# Learned estimates of DFT results for known or invented materials (not first-principles results)

| Compound | Symmetry | Method | Elastic constant (C44) [GPa] |
|---|---|---|---|
| Nb6FeZn | Pm-3 | ML-r2SCAN meta-GGA | 62.2 |
| Sc5Pt4Mg | P4/mmm | ML-r2SCAN meta-GGA | 51.5 |
| ScFeAl2 | Pmmn | ML-r2SCAN meta-GGA | 58.4 |
| CuVPO<sub>6</sub> | P312 | ML-r2SCAN meta-GGA | 39.8 |
| TaZr<sub>2</sub>Mg<sub>3</sub>PdAs<sub>4</sub> | Pm | ML-r2SCAN meta-GGA | 51.8 |
| CuSnInS<sub>3</sub> | Cm | ML-r²SCAN+rVV10 and r²SCAN | 21.9 |
| Ti<sub>3</sub>W<sub>2</sub>MoB<sub>4</sub> | Amm2 | ML-r2SCAN meta-GGA | 210.5 |
| Hf<sub>3</sub>Ta<sub>14</sub>Nb<sub>6</sub>Ag<sub>2</sub> | P4mm | ML-r2SCAN meta-GGA | 48.9 |
| Ca3In7Pt2Au2 | C2/m | ML-r2SCAN meta-GGA | 31.9 |
| TiCoGe | Pnma | ML-r2SCAN meta-GGA | 98.2 |
| KFeI<sub>3</sub> | Pnma | ML-r²SCAN+U+rVV10 | 10.0 |
| YPdSn | P-62m | ML-r2SCAN meta-GGA | 61.5 |
| Zr5Ga2PdSe2S | Pmma | ML-r2SCAN meta-GGA | 55.3 |
| CaMn<sub>4</sub>Te<sub>5</sub> | Immm | ML-r²SCAN+rVV10 | 25.3 |
| Hf<sub>6</sub>SnSbPd | P-62m | ML-r2SCAN meta-GGA | 77.9 |
| ScTi<sub>2</sub> | Cmcm | ML-r2SCAN meta-GGA | 40.2 |
| Th2Cu | P-4m2 | ML-r2SCAN meta-GGA | 29.8 |
| La<sub>2</sub>Pd<sub>4</sub>AlSn | P-3m1 | ML-r2SCAN meta-GGA | 28.3 |
| Mg<sub>2</sub>ScCuBiO<sub>7</sub> | P-1 | ML-r2SCAN meta-GGA | 64.5 |
| Gd2Pt3Sn5 | Ibam | ML-r2SCAN meta-GGA | 35.8 |
| CoHf<sub>4</sub>S<sub>8</sub> | C2/m | ML-r2SCAN meta-GGA | 40.3 |
| Np<sub>2</sub>Pt<sub>2</sub>Cd | P4/mbm | ML-r2SCAN meta-GGA | 41.8 |
| Mo<sub>2</sub>Ga<sub>9</sub> | Pc | ML-r2SCAN meta-GGA | 64.1 |
| Zr4ZnGaN2 | P-6m2 | ML-r2SCAN meta-GGA | 92.9 |
| Mn<sub>2</sub>MgCu<sub>3</sub>Bi<sub>4</sub> | P-4m2 | ML-r²SCAN+rVV10 | 23.7 |
| Tb<sub>3</sub>NiGe<sub>2</sub> | Pnma | ML-r2SCAN meta-GGA | 53.9 |
| Y<sub>2</sub>Sc<sub>2</sub>Ge<sub>2</sub>N | I4/mmm | ML-r2SCAN meta-GGA | 52.9 |
| MnCu<sub>4</sub>In | P6<sub>3</sub>mc | ML-r2SCAN meta-GGA | 45.5 |
| N<sub>16</sub>H<sub>11</sub>OCl | P1 | ML-r²SCAN+rVV10 | 9.8 |
| C<sub>2</sub>H<sub>12</sub>F<sub>6</sub>Br<sub>2</sub>O<sub>6</sub>P<sub>2</sub>Ru<sub>2</sub> | P-1 | ML-r²SCAN+rVV10 | 10.1 |
| Mn<sub>3</sub>HfO<sub>8</sub> | P6<sub>3</sub>mc | ML-r²SCAN+U | 75.9 |
| Sr2In6Sn2Ge3AsPd4 | P-6m2 | ML-r2SCAN meta-GGA | 19.9 |